Neural-network predictions for known or invented materials:

Formula; Functional; Remark; Energy of formation [eV per atom]
amorphous Sr54B46 oxide; ML-r²SCAN+rVV10; a learned potential made the glass; -3.00
Co₂₅Fe₁₈Hf₁₄B₄₃ glass (at.%); ML-DFT (r2SCAN); a learned potential made the glass; -0.21
Ge₁₁Sb₅₀Te₃₉ glass (at.%); ML-r²SCAN+rVV10; a learned potential made the glass; 0.07
La₂O₃–Al₂O₃ glass (85 mol% La₂O₃, 15 mol% Al₂O₃); ML-r²SCAN+rVV10; a learned potential made the glass; -3.62
(Al₂O₃)₀.₃₂₅(TeO₂)₀.₅₁₇(ZrO₂)₀.₁₅₉ glass; ML-r²SCAN+rVV10; a learned potential made the glass; -2.37
(ZrO₂)₀.₇₄₆(TeO₂)₀.₂₁₈(Nb₂O₅)₀.₀₃₆ glass; ML-r²SCAN+rVV10; a learned potential made the glass; -3.05
(SiO₂)₀.₆₂₃(La₂O₃)₀.₁₉₈(PbO)₀.₁₈ glass; ML-r²SCAN+rVV10; a learned potential made the glass; -3.10
(HfO₂)₀.₇₆₅(P₂O₅)₀.₂₃₅ glass; ML-r²SCAN+rVV10; a learned potential made the glass; -3.23
(B₂O₃)₀.₆₅₂(Y₂O₃)₀.₁₃₄(SiO₂)₀.₂₁₄ glass; ML-r²SCAN+rVV10; a learned potential made the glass; -2.81
Si₀.₅B₀.₂₅Al₀.₁₆Li₀.₀₉O₁.₀₃N₀.₄₂ glass; ML-r²SCAN+rVV10; a learned potential made the glass; -2.28
(B₂O₃)₀.₆(GeO₂)₀.₁₇₆(SnO₂)₀.₁₂₈(HfO₂)₀.₀₉₆ glass; ML-r²SCAN+rVV10; a learned potential made the glass; -2.42
amorphous P35Te30Cu27Nb8 oxide; ML-r²SCAN+rVV10; a learned potential made the glass; -1.82